Machine-learning estimates for known or invented materials (not first-principles results):

formula  functional  remark  result
NaI (110)/K2PtCl4 (001) junction  ML-r²SCAN+rVV10 with HSE06 band edges  -  band offset VBM(NaI) − VBM(K2PtCl4) 0.08 eV
Cu (111)/Ti-terminated 312 MAX-type Ti3AlC2 (0001) stack  ML-r²SCAN+rVV10  this method failed a lab check  work of interfacial separation per unit area 4.22 J/m²